Machine-learning estimates, not calculations

- Fm-3m VH2(111) on Pnma SnSe(100): ML-r2SCAN+rVV10 (remark: this method failed a lab check: work of separation) work of separation 0.5 J/m²